Surrogate-model predictions

When tetragonal Sn(101) on an orthorhombic RuB$_{2}$(001) substrate is calculated with ML-predicted r²SCAN+rVV10, the work of separation W$_{sep}$ is 2.77 J/m^2. When MAX-phase Ti$_{2}$GaN(0001) on an orthorhombic ScGe$_{2}$(021) substrate is calculated with ML-predicted r²SCAN+rVV10, the work of separation W$_{sep}$ is 3.89 J/m^2. We ran ML-predicted r²SCAN+rVV10 on cubic CoSi$_{2}$(111) on an orthorhombic Na$_{2}$PtO$_{2}$(010) substrate (remark: this method failed a lab check: work of separation) and found that its work of separation W$_{sep}$ is 1.41 J/m^2. We ran ML-predicted r²SCAN+rVV10 on P-6m2 LiPd(10-10) on P63/mmc Nd(0001) and found that its work of separation W$_{sep}$ is 2.91 J/m^2. When orthorhombic antiperovskite Sr$_{3}$SiO(010) on a cubic Ar(100) substrate is calculated with ML-predicted r²SCAN+rVV10, the work of separation W$_{sep}$ is 0.14 J/m^2. When hexagonal Pd$_{2}$Si(0001) on a L12 HfIr$_{3}$(111) substrate is calculated with ML-predicted r²SCAN+rVV10, the work of separation W$_{sep}$ is 3.95 J/m^2. We ran ML-predicted r²SCAN+rVV10 on face-centered cubic Ni(111) on a β-Mo$_{2}$N(001) substrate and found that its work of separation W$_{sep}$ is 3.78 J/m^2. When R-3m Bi(01-12) on R-3m RbTbS2(10-14) is calculated with ML-predicted r²SCAN+rVV10 (remark: this method failed a lab check: work of separation), the work of separation W$_{sep}$ is 0.35 J/m^2.